# Values estimated by a neural network for known or invented materials (not calculations)

Formula & Space group & Theory & States at Fermi level [per eV per atom] \\
\hline
Mn2Co2Sn3 & Pnma & ML-r2SCAN meta-GGA & 0.477 \\